According to ML-r2SCAN with HSE06 band edges, PtPb4 on AlN(0001) (remark: this method failed a lab check) has an n-type SBH of 2.4 eV. At the ML-r2SCAN+rVV10 level, LaSb$_9$As (space group P4/nmm) shows a heat of formation of -0.2 eV per atom. According to ML-r2SCAN, GeAs$_2$O$_5$ (space group Pbcn) (remark: without LO-TO splitting) has a top zone-centre optical mode of 876 1/cm. At the ML-r2SCAN+rVV10 with HSE06 band edges level, the monoclinic BiSe$_2$ (10-1)/tetragonal ZrO$_2$ (100) heterojunction shows a valence band discontinuity ΔE$_v$ (positive if higher in BiSe$_2$) of 2.7 eV. At the ML-PBEsol level, the (10-11) surface of Pt3Al2 (space group R-3) shows an E$_{vac}$ − E$_F$ of 4.8 eV. According to ML-r2SCAN, amorphous Al$_{0.48}$Ba$_{0.34}$In$_{0.18}$O$_{1.33}$ (remark: a learned potential made the glass) has a dielectric constant κ (static) of 12. At the ML-r2SCAN with HSE06's shift level, amorphous Sn$_{0.24}$Ge$_{0.13}$Se$_{0.63}$ (remark: a learned potential made the glass; this method failed a lab check) shows an estimated Tauc band gap of 1.2 eV. At the ML-r2SCAN on a learned potential's paths level, Pt migration by the interstitial mechanism in Pt2Ag2B (space group P4/mbm) (path: the easiest) shows a migration energy of 0.5 eV. At the ML-r2SCAN level, largely disordered CaCr on amorphous ZrO2 (remark: a learned potential made the glass) shows a work per unit area to separate the interface without relaxation of 3.9 J m⁻². At the ML-G0W0 with spin-orbit coupling level, Hg12TeW3O24 (space group I-42d) shows an estimated energy gap of 2.0 eV. At the ML-r2SCAN+rVV10 level, MgGaAlTe$_2$Se$_2$ (space group P1) shows a heat of formation of -0.8 eV per atom. According to ML-r2SCAN+rVV10 with HSE06 band edges, the interface between CuZn (110) and LiNbO$_3$ (11−20) (lithium niobate type) has an n-type SBH of 0.7 eV.